Machine-learning estimates

| compound | functional | remark | Schottky barrier to the conduction band [eV] |
|---|---|---|---|
| WSi₂N₄ monolayer in contact with TaN(100) | ML-r²SCAN+rVV10 with HSE06 band edges | this method failed a lab check | 0.1 |
| MoTe₂ monolayer in contact with Ag(100) | ML-r²SCAN+rVV10 with HSE06 band edges | this method failed a lab check | 0.5 |